formula & symmetry & theory & IR intensity of the most intense mode [km/mol] \\
\hline
Bi2Te3Se2S2 & Pnma & ML-r2SCAN+rVV10 and r2SCAN & 1568 \\
Mg$_{6}$Al$_{2}$ZnSi$_{3}$O$_{16}$ & P3m1 & ML-r2SCAN & 3284 \\
Na$_{9}$In$_{2}$AgF$_{18}$ & R3 & ML-r2SCAN & 900 \\
Cd2OS & P-4m2 & ML-r2SCAN+rVV10 and r2SCAN & 888 \\
Ag$_{2}$Cu$_{3}$Si$_{4}$O$_{12}$ & P$\bar{1}$ & ML-r2SCAN and HSE06 & 2529 \\
CsSnBi & Imm2 & ML-r2SCAN+rVV10 and r2SCAN & 87 \\
Rb3CaY3Te7 & R3m & ML-r2SCAN+rVV10 and r2SCAN & 1056 \\
CuAs$_{4}$O$_{11}$ & P$\bar{1}$ & ML-r2SCAN and HSE06 & 1814 \\